Machine-learning estimates (not simulated directly)

## LiAlCr2O4 (space group P21/m)
ML-r2SCAN+U results
predicted band gap E_g: 1.87 eV

## antimony telluride monolayer on a tantalum carbide (100) electrode
ML-r2SCAN+rVV10 results
unrelaxed W_sep: 0.75 J/m2

## trigonal Ga2Al4O9 (space group P-3c1, #165), Li_i center
an ML model of the study of a defect (r2SCAN, against HSE06's band edges, with one trapped carrier's self-interaction removed) results
remark: further charges may be stable
E_form (mid-gap Fermi level, growth conditions favoring the defect): 1.38 eV

## cubic Fr2MgFe(CAs)6 (space group Fm-3m, #225)
ML-r²SCAN results
heat of formation: 0.00 eV per atom

## DyNbO4 (space group C2/c), (20-1) surface
ML-r²SCAN results
E_surf: 1.26 J/m2

## orthorhombic Sr4InTaO8 (space group Cmmm, #65), (010) facet
ML-r²SCAN results
ionization potential: 4.10 eV

## cubic Zr4Pt2O (space group Fd-3m, #227)
ML-r²SCAN results
predicted band gap E_g: 0.00 eV

## hafnium nitride (100)/SiGe(110) stack
ML-r2SCAN+rVV10 results
remark: this method failed a lab check
work of interfacial separation: 2.12 J/m2